Estimated by a model fitted to DFT

ML-r2SCAN+rVV10 run on tetragonal Nb5Te4(100) with a cubic YIr2(110) overlayer finished: work of separation (WoS) = 1.58 J m⁻²